Predictions of a model fitted to DFT for known or invented materials:

When As–P–Te–S glass (37 at.% As, 40 at.% P, 8 at.% Te and 15 at.% S) is calculated with ML-r2SCAN+rVV10 (remark: a learned potential made the glass), the energy of formation ΔEf is 0.1 eV per atom. We ran ML-r2SCAN+rVV10 on AlZnSiOx glass (Al:Zn:Si = 65:18:17) (remark: a learned potential made the glass) and found that its energy of formation ΔEf is -2.9 eV per atom. We ran ML-r2SCAN+rVV10 on HfYNbOx glass (Hf:Y:Nb = 54:32:14) (remark: a learned potential made the glass) and found that its energy of formation ΔEf is -3.7 eV per atom. When BP glass (atomic ratio B:P = 40:60, mass density 2.437 g cm⁻³) is calculated with ML-r2SCAN+rVV10 (remark: a learned potential made the glass), the energy of formation ΔEf is 0.0 eV per atom.